Estimates, from a fitted model

For each compound: ML-estimated incompressibility [GPa]; ML-estimated Debye temperature Θ_D [K]; ML-estimated volume per atom [Å³]; ML-estimated heat of formation [eV per atom]; ML-estimated thermal expansion coefficient α [10⁻⁶/K]
YCu3P12Ru4Pt3 is 171 391 15.02 -0.62 9
Hf2P is 150 309 18.13 -1.1 9
Sn0.95Fe0.05 is 54 207 26.3 -0.04 19
VP1.6As0.4 is 161 643 14.02 -0.59 9
Cs2N3O8 is 15.3 171 17.37 -0.9 36
BaMn2O5 is 112 412 12.75 -2.3 9
RhBr is 43.6 186 21.3 -0.28 20
B7In3 is 128 444 11.24 0.15 11